Please note that all values here are machine-learned estimates of the indicated method's results, not actual calculations or measurements. Some random noise has been added.

In the surrogate r2SCAN+rVV10 description of NiAl(110) on CoSi(001) (FeSi structure) with Cl at a coverage of 1/2 ML where the two meet (remark: this method has passed no lab check, and failed one on pairs that react), the relaxed separation work is 0.6 J/m2.
Result for the interface between Nb(110) and ZrO2(210) (polar orthorhombic hafnia structure) containing Si at an areal density of 2.6 nm^-2 (remark: not checked against measurements), surrogate r2SCAN level, relaxed work of separation (cost per unit area of detaching the film, with the impurity on the more favourable face): about 1.23 J/m².
The predicted impurity-modified work of separation for Mg(0001) deposited over a sheet density of 8.6e14 N atoms per cm² on MoB2(10-14) (rhombohedral MoB2 structure) (remark: this method has passed no lab check, and failed one on pairs that react), using surrogate r2SCAN+rVV10, is 2.5 J/m².
The surrogate r2SCAN prediction for the relaxed work of separation (cost per unit area of detaching the film, with the impurity on the more favourable face) of the interface between Tl(0001) and MoSi2(101) (molybdenum disilicide structure) containing 1.2e15 atoms/cm² of F (remark: not checked against measurements) is 0.4 J/m2.
At the surrogate r2SCAN+rVV10 level, the relaxed work of adhesion for a layer of Cu(111) on a substrate of ZrO2(-111) (baddeleyite structure) with 1.1e15 atoms/cm² of S sandwiched between them (remark: this method failed a lab check: a work of adhesion's change between two substrates) is about 0.6 J/m².
Question: For an overlayer of Ag(111) on Co2Si-type Ni2Si(210) with 2.4 atoms/nm² of N at the buried interface (remark: not checked against measurements), what is the interfacial work of separation (both surfaces relaxed, impurity retained by the one that binds it more strongly) in surrogate r2SCAN? Answer: about 1.64 J/m².
In surrogate r2SCAN+rVV10, the relaxed film-substrate work of separation associated with an overlayer of Ru(0001) on Zr-ended CaZrO3(010) (orthorhombic perovskite structure) with 11.4 atoms/nm² of C at the buried interface (remark: this method failed a lab check: a work of adhesion's change between two substrates) is 1.76 J/m².
Modelling Ir(111)/O-ended PtCoO2(0001) (delafossite structure) with a sheet density of 1.0e15 S atoms per cm² between film and substrate (remark: this method has passed no lab check, and failed one on pairs that react) with surrogate r2SCAN+rVV10, one finds that the separation energy per unit area (after relaxation, impurity kept on the side that minimizes the energy) is 0.6 J/m2.
Note on V(110) on Hf-ended orthorhombic perovskite-type SrHfO3(101) with N at 1/3 monolayer coverage trapped beneath the film (remark: this method failed a lab check: a work of adhesion's change between two substrates): work of separation after relaxation with surrogate r2SCAN+rVV10 is about 1.6 J/m2.
If you need the relaxed work of adhesion for an interface holding an amount of C equivalent to 2/3 ML between TiAl(101) and NiGe(111) (MnP structure) (remark: not checked against measurements), surrogate r2SCAN gives 1.8 J/m2.
Method: surrogate r2SCAN; property: relaxed film-substrate work of separation; structure: Fe(110)/delafossite-type PtCoO2(11-20) with 0.38 ML of Si between film and substrate (remark: not checked against measurements); value: 2.5 J/m².
The relaxed separation work obtained with surrogate r2SCAN for an interface holding a sheet density of 3.1e14 H atoms per cm² between Ta(110) and spinel-type MgAl2O4(001) (remark: not checked against measurements) is about 0.68 J/m².
[surrogate r2SCAN+rVV10] The relaxed work of separation for the Cu(001)/aluminium diboride-type MgB2(10-11) stack with S at a dose of 9.9e14 cm^-2 between the layers (remark: this method has passed no lab check, and failed one on pairs that react) is 1.8 J/m2.
When Pd(001) on YTaO4(010) (M′-fergusonite structure) with an amount of Cl equivalent to 1 ML where the two meet (remark: this method failed a lab check: a work of adhesion's change between two substrates) is treated with surrogate r2SCAN+rVV10, the work of separation (relaxed separated slabs minus the joined interface, per unit area, with the impurity on its preferred side) is 0.6 J/m².
The predicted relaxed work of separation for W(110) in contact with TaN(110) (rock salt structure) across an interface containing Cr at an areal density of 7.3 nm^-2 (remark: this method has passed no lab check, and failed one on pairs that react), using surrogate r2SCAN+rVV10, is 5.87 J/m2.
Applied to the In(101)/La-ended La2SiO5(010) (X1 oxyorthosilicate structure) junction incorporating 4.0e14 atoms/cm² of B (remark: not checked against measurements), surrogate r2SCAN gives the work of separation (relaxed, with the impurity staying on whichever surface gives the lower energy) as 0.2 J/m².
In the surrogate r2SCAN+rVV10 description of CuZn(110)/rock salt-type ZrN(001) with B at an areal density of 4.2 nm^-2 between film and substrate (remark: this method has passed no lab check, and failed one on pairs that react), the relaxed adhesion energy (work per area to split the interface, minimized over which surface keeps the impurity) is about 3.4 J/m².
The surrogate r2SCAN+rVV10 data give the relaxed film-substrate work of separation for a layer of CuZn(110) on a substrate of Co2Si-type Ni2Si(210) with F at 0.55 monolayer coverage sandwiched between them (remark: this method has passed no lab check, and failed one on pairs that react) as about 1.02 J/m2.
